(010) AlS surface (#58), from the bulk band edges by ML-HSE06 → ionization potential (IP) 6.93 eV
(111) Ba₂SiO₄ surface (#227), from the bulk band edges by ML-r2SCAN → ionization potential (IP) 3.00 eV
HfO2 (Pbcn), (110) surface, from the bulk band edges by ML-r2SCAN → ionization potential (IP) 6.75 eV
(31-2) TiNaKO₃ surface (#2), from the bulk band edges by ML-HSE06 → ionization potential (IP) 6.29 eV
Sr3Nb2O8 (C2/c), (110) surface, from the bulk band edges by ML-r2SCAN → ionization potential (IP) 4.89 eV
(21-30) LuH₃ surface (#185), from the bulk band edges by ML-r2SCAN → ionization potential (IP) 3.76 eV
(001) CaSr₄S₅ surface (#87), from the bulk band edges by ML-HSE06 → ionization potential (IP) 5.19 eV
(100) FePbO₃ surface (#99), from the bulk band edges by ML-r2SCAN → ionization potential (IP) 5.21 eV
(001) SnIn₂O₅ surface (#15), from the bulk band edges by ML-r²SCAN+rVV10 → ionization potential (IP) 7.19 eV
(100) C₁₂H₂₂O₂ surface (#4), from the bulk band edges by ML-r²SCAN+U → ionization potential (IP) 5.37 eV
(20-1) Sc₃CsS₅ surface (#12), from the bulk band edges by ML-HSE06 → ionization potential (IP) 4.83 eV
(0001) WIn₆O₁₂ surface (#148), from the bulk band edges by ML-r2SCAN → ionization potential (IP) 7.29 eV
(1-20) ReZr₁₅O₃₂ surface (#1), from the bulk band edges by ML-HSE06 → ionization potential (IP) 6.20 eV
(001) SrCr₂P₄O₁₄ surface (#2), from the bulk band edges by ML-HSE06 → ionization potential (IP) 7.62 eV
(101) CaF₂ surface (#19), from the bulk band edges by ML-r2SCAN → ionization potential (IP) 8.67 eV
(001) TiGaScZnO₆ surface (#10), from the bulk band edges by ML-r2SCAN → ionization potential (IP) 6.88 eV
(110) Zr₂La₂SiO₉ surface (#12), from the bulk band edges by ML-HSE06 → ionization potential (IP) 7.18 eV
K7Cu3O8 (P-1), (120) surface, from the bulk band edges by ML-r2SCAN → ionization potential (IP) 3.43 eV
(1-10) Be₄Zr₃Mg₂S₁₂ surface (#1), from the bulk band edges by ML-HSE06 → ionization potential (IP) 6.64 eV
(010) ZrSrF₆ surface (#67), from the bulk band edges by ML-r2SCAN → ionization potential (IP) 9.53 eV
HgMnF6 (P-1), (02-1) surface, from the bulk band edges by ML-HSE06 → ionization potential (IP) 10.33 eV
MnPbSiO6 (P42nm), (110) surface, from the bulk band edges by ML-r²SCAN+U → ionization potential (IP) 7.51 eV
(100) VCuK₂Te₄ surface (#111), from the bulk band edges by ML-HSE06 → ionization potential (IP) 4.59 eV
(114) AuCaF₅ surface (#2), from the bulk band edges by ML-r2SCAN → ionization potential (IP) 8.62 eV